Estimates, from a fitted model

For each compound: ML-estimated bandgap [eV]; ML-estimated mean atomic volume [Å³]; ML-estimated modulus of elasticity [gigapascals]; ML-estimated Debye temperature [K]
Li2CdSiSe4 | 2.8 24 41 230
LiNaO | 4.9 11.0 100 630
Na11Nb5O16 (#208) | 3.3 12.2 110 470
K5Li3Y6S13 | 3.5 24 68 320
K2CdSnS4 | 2.8 26 32 210
Ni0.59Mg0.41O | 4.1 9.2 260 700
AgAs0.2Bi0.8S2 | 1.1 23 40 180
Sr3Dy2As4S16 | 2.3 24 45 250
BaNd2O4 (#62) | 4.7 17.0 130 350
Ba2VPS7 | 2.0 25 37 220
BiSBr0.83Cl0.17 | 1.9 26 34 150
Lu0.3Er0.7PO4 | 8.3 11.8 170 490
Al2SiTe | 1.6 26 75 330
MgAg2GeSe4 | 1.9 25 40 190
RbNb3Se2O12 | 3.5 15.0 80 330
CsLa2TaO6 | 4.5 16.9 110 300
EuTaO4 | 4.4 12.6 200 400
KSi3SbCl2O14 | 4.7 15.6 42 330
CsSb4N7 (#62) | 2.1 18.0 72 260
K2MoSO6 | 3.9 16.4 33 270
Tb12Y2Si3Se13O14 | 2.1 18.3 110 300
TbNdSiSeO4 | 3.1 14.9 140 370
Sb1.99Ni0.01S3 | 1.7 24 38 210
KSi3P3 | 2.0 23 54 350
BaNdCuS3 | 2.2 24 76 270
Pb3AsS4Cl0.95I0.05 | 1.9 26 37 170
NdLuO3 | 5.4 14.2 200 400
In2GeTe | 0.37 32 49 200
PdAg2Cl3.98F0.02 | 1.9 23 18 140
Cd3Fe2O5Cl2 | 2.1 14.7 90 310
Y0.52Lu0.48MnO3 | 1.1 12.0 190 470
LiTaTe3 | 0.21 27 37 160